Neural-network predictions (not first-principles results).

Cu3TaTe4(100)/ZnGa2O4(100) interface by ML-r²SCAN+rVV10 with HSE06 band edges → valence band discontinuity ΔE_v (positive if higher in Cu3TaTe4) 3.25 eV